These notes report only estimates from a machine-learned model of what the named methods would give, not calculations or measurements. Some random noise has been added.

The ML-estimated r2SCAN functional places the interface segregation energy for Zn at an interstitial site at the SiGe(001) face beneath a layer of MnSi (FeSi type) (remark: an idealized interface) at -1.8 eV.
Evaluating the segregation energy for the In_Ge substitutional defect at the boundary between Ge(001) and a film of Ti5Ge3 (remark: an idealized interface) with ML-estimated r2SCAN gives -0.5 eV.
In the case of substitutional N at the Ti5Si3 (Mn5Si3 type)/Ge(110) interface (remark: an idealized interface), the dopant segregation energy (positive if the dopant prefers the semiconductor interior to every interface site) from ML-estimated r2SCAN is -3.70 eV.
Result for interstitial Ag at the Si(001) face beneath a layer of Y5Ge3 (Mn5Si3 type) (remark: an idealized interface), ML-estimated r2SCAN level, segregation energy (minimum dopant energy over interface sites minus its energy within the semiconductor): -3.9 eV.
For a nearest-neighbor C_{i}–Sb_{N} pair in wurtzite gallium nitride, ML-estimated HSE06 gives the pair binding energy for neutral defects (isolated defects minus complex) as 0.6 eV.
For a film of Os(0001) on C-terminated WC(0001) with 5.7 atoms of F per square nanometre at the interface (remark: this method has passed no lab check, and failed one on pairs that react), we find the ML-estimated r2SCAN+rVV10 work of separation (relaxed separated slabs minus the joined interface, per unit area, with the impurity on its preferred side) to be 0.9 J/m2.
